# Properties predicted by machine learning (not first-principles results)

ML-r²SCAN with HSE06 band edges gives the interface between Ta2Ni and Si(111), with segregated Y (remark: this method failed a lab check) a ΦBn of 0.37 eV.
ML-HSE06 with spin–orbit coupling gives the In0.75Al0.25P0.8125Sb0.1875/InAs1−xPx (x = 0.5) heterojunction on GaSb(001) (remark: this method failed a lab check) a valence band offset (first layer relative to the second layer) of 0.09 eV.
ML-DFT-r2SCAN gives Cd2Mn2O5 in C2, monoclinic a bulk modulus B0 of 143 GPa.
ML-DFT-r2SCAN predicts that AlTa on an a-SiO2 substrate (remark: a learned potential made the glass; this method failed a lab check) has a WF_eff of 4.01 eV.
ML-DFT-r2SCAN predicts that the (111) surface of KSr4CeGd4O12 in Cmmm has a surface energy per unit area of 0.79 J m⁻².
ML-r²SCAN, quasi-harmonic to first order predicts that ZnGe2O5 in C2221, orthorhombic has a mean linear thermal expansion coefficient at 300 K from r2SCAN of 4.2 10⁻⁶/K.
ML-r²SCAN+U predicts that MgMnNi4P2O14 in P-1, triclinic (T/K = 300) has a monoisotopic lattice thermal conductivity of 7.6 W m⁻¹ K⁻¹.
ML-r²SCAN+rVV10 with HSE06 band edges gives the Sb(0001)/1L-SnSe junction (remark: this method failed a lab check) a ΦBn of 0.89 eV.
ML-DFT-r2SCAN predicts that the MgGaSn4(10-1) surface in P21/c, monoclinic has a surface energy per unit area of 0.44 J m⁻².
ML-r²SCAN with HSE06's shift gives amorphous MgO–Y2O3 (92.5 mol% MgO, 7.5 mol% Y2O3) (remark: a learned potential made the glass; this method failed a lab check) an estimated optical band gap (Tauc) of 4.49 eV.
ML-r²SCAN on a learned potential's paths predicts that v_O migration in NdSmAl2O6 in R32, rhombohedral (ion charge: -2, path: the easiest) has a diffusion energy barrier of 0.51 eV.
ML-r²SCAN with HSE06 band edges gives a missing O atom (v_O) in Mg3Mo2O9 in P21/m, monoclinic (in the growth limit that most favours this defect) (remark: further charges may be stable) a midgap formation energy of 1.82 eV.
ML-DFT-r2SCAN gives the Ni(Si) alloy at 700 K a ΔG_seg (bulk → GB) of -0.39 eV.
ML-DFT-r2SCAN gives V2CrMn3 in P4/mmm a ΔHf of -0.16 eV/atom.
ML-DFT-r2SCAN gives amorphous SrO–SiO2–HfO2 (71 mol% SrO, 15 mol% SiO2, 14 mol% HfO2) (remark: a learned potential made the glass) a DC dielectric constant of 13.0.
ML-r²SCAN+U gives Sr2YMnO5 in P-42m (remark: without LO-TO splitting) a maximum zone-center phonon frequency (no LO-TO splitting) of 664 cm^-1.